compound & space group & case & functional & remark & result \\
\hline
RbSc3Hf2N6 & P21/m & diffusion of interstitial Rb, ion charge: 1, path: the easiest & ML-r2SCAN on a learned potential's paths & - & E_mig 0.79 eV \\
amorphous hafnium aluminum oxynitride (Hf0.56Al0.44O1.384N0.264) & - & - & ML-r²SCAN & a learned potential made the glass & low-frequency dielectric constant 15.9 \\
Li2CuTiO4 (20-1) surface & C2/m & from the bulk band edges & ML-HSE & - & ionisation energy 6.04 eV \\
ZnGaPS & R3m & - & ML-r2SCANh & - & static ε_r 9.6 \\
CoAl(110) on a CoSi(001) substrate & - & - & ML-r2SCAN+rVV10 & this method failed a lab check & reversible work per unit area to separate the interface into two free surfaces 3.58 J/m² \\
a-B0.64La0.22Sb0.14 (density 2.124 g/cm³) & - & - & ML-r2SCAN+rVV10 & a learned potential made the glass & Young's modulus (Y) 96 GPa \\
Zr3Cu on amorphous SiO2 & - & - & ML-r²SCAN & a learned potential made the glass & unrelaxed W_sep 2.68 J/m² \\
magnesium selenate (MgSeO4) & Pnma & - & ML-HSE & - & estimated bandgap energy 5.63 eV \\